Machine-learning estimates, not calculations

I4/mcm Ta2Ni(101) on P-6m2 WC(11-20) by ML-r²SCAN+rVV10 => ideal work of separation (W_sep) 5.3 J/m2
cubic YZn(100)/tetragonal Hf3Te2(001) by ML-r²SCAN+rVV10 => ideal work of separation (W_sep) 1.61 J/m2
Ga(010) bonded to CrB-type YSi(010) by ML-r²SCAN+rVV10 (remark: this method has passed no lab check, and failed one on pairs that react) => separation work 1.9 J/m2
tetragonal Nb3B2(110)/monoclinic CuAl(11-2) by ML-r²SCAN+rVV10 => ideal work of separation (W_sep) 3.97 J/m2